# Neural-network predictions for materials that may not exist

At the ML-r2SCANh level, Al3Sn(BO3)4 (space group No. 155) shows a predicted band-gap energy of 1.24 eV.
According to ML-r2SCAN+rVV10, C2H2Cu3I2N3 (space group No. 13) has a predicted band-gap energy of 2.26 eV.